Surrogate-model predictions

## α-quartz SiO2 [P3221], F on O's site next to P on O's site
ML-estimated HSE06 results
defect-pair binding energy for F_O(-1) + P_O(-1) → F_O–P_O(-2): 0 eV